These calculated values have been blurred a little, so none is exact.

Next is Cmcm SrSn(010) on F-43m GaSb(111)A (remark: this method failed a lab check: work of separation), where approximate r²SCAN+rVV10 puts the ideal work of separation at 0.91 J/m2.
Property: upper bound for the barrier height of long-range 3-D migration; system: oxygen-vacancy-assisted migration of oxygen-site carbon in BeO (P63mc, hexagonal, wurtzite, charge state 0); approximate DFT-r2SCAN value: 3.7 eV.
Approximate DFT-HSE06 predicts the binding energy Eb (neutral pair from neutral constituents, energy released on pairing) for a lithium atom occupying a zinc lattice site complexed with a lithium atom occupying a zinc lattice site (LiZn–LiZn) in ZnGaInO4 (P2/m, monoclinic, an ordered alloy) (remark: the host may rearrange around Li_Zn–Li_Zn(0)) to be about 0.2 eV.
As for 1L-HfS3/1L-GeH (remark: unreliable, as it has next to no gap; this method failed a lab check: barrier for holes), the barrier height for holes going from GeH to HfS3 with approximate r²SCAN+rVV10 with HSE06 band edges comes out at about 1.6 eV.
The table lists the approximate r²SCAN with HSE06 band edges p-type barrier height for ScB2 on AlGaN2(10-10) (remark: this method failed its lab check) as about 2.8 eV.
Evaluating the (+/0) defect level above the top of the valence band for Zr on Si's site next to interstitial O in alpha-quartz SiO2 (P3221) with approximate DFT-HSE06 gives about 1.1 eV.
For a zinc–oxygen divacancy (VZn–VO) in ZnGaInO4 (P2/m, monoclinic, an ordered alloy), we find the approximate DFT-HSE06 binding energy Eb (EF = Ev + Eg/2, energy released on pairing) to be 1.93 eV.
If approximate DFT-r2SCAN is used for nickel-vacancy-assisted migration of nickel-site zinc in Ni (Fm-3m, cubic, fcc), the resulting energy of the highest-lying transition state in which the impurity atom moves is about 1.17 eV.
In approximate r²SCAN (VASP, unrelaxed, k points: 4, spin orbit: False), the energy of segregation from the bulk associated with the antimony impurity occupying silicon site 3 in plane 5, surrounded by 4 Si, at an amorphous Ni0.50Si0.50 contact on silicon (sample 4) is -0.55 eV.
Approximate DFT-r2SCAN | copper-vacancy-assisted migration of copper-site silicon in Cu (Fm-3m, cubic, fcc) | vacancy formation energy | about 1.3 eV
The entry for oxygen-vacancy-assisted migration of oxygen-site carbon in In2O3 (Ia-3, cubic, bixbyite, charge state 0) (remark: r2SCAN's barrier changed by -0.36 eV from the smaller supercell to the larger, so it may not be converged in the cell's size) records the approximate DFT-r2SCAN energy of the highest-lying transition state in which the impurity atom moves as 1.69 eV.
In this work, the segregation energy normalised per defect for the C-doped Ru (20-21) GB (interstitial site 1) at the approximate r²SCAN (Ansatz, on a learned potential's structure, coarse mesh) level is -1.03 eV.
Our approximate DFT-r2SCAN estimate of the energy of the highest-lying transition state in which the impurity atom moves for magnesium-vacancy-assisted migration of magnesium-site titanium in MgO (Fm-3m, cubic, rock-salt, charge state 0) is about 3.08 eV.
We consider Ga for Ge in the film (site 10, with 8 Ti as neighbours) at a contact of amorphous Ti0.50(Si,Ge)0.50 on Si0.5Ge0.5, sample 17, for which the approximate r²SCAN (Ansatz, unrelaxed, k points: 4) change in electron Schottky barrier height is about -0.02 eV.
If approximate DFT-HSE06 is used for In substituting for Ge or Si at the Ge/Si(001) heterointerface (1.69×10¹⁴ per cm²), the resulting E(impurity at interface) − E(impurity in bulk Ge) is about 0.07 eV.
Estimated binding energy Eb (neutral pair from neutral constituents, energy released on pairing) for a zinc atom occupying a gallium lattice site complexed with a tellurium atom occupying a phosphorus lattice site (ZnGa–TeP) in zinc-blende GaP (approximate DFT-HSE06): 3.33 eV.
Next is the Si/amorphous Hf0.50Si0.50 interface (sample 4) with In in place of Si at site 4 of layer 2 (neighboring atoms: 1 Hf and 4 Si), where approximate r²SCAN (VASP, relaxed, k points: 4, spin orbit: False) puts the change in electron Schottky barrier height at 0.2 eV.
